Estimates for ideal, clean interfaces

Na₂PtO₂(011)/Cu₂CdGeS₄(110); surrogate r2SCAN+rVV10; work per unit area to separate the interface into two free surfaces: 0.6 J/m^2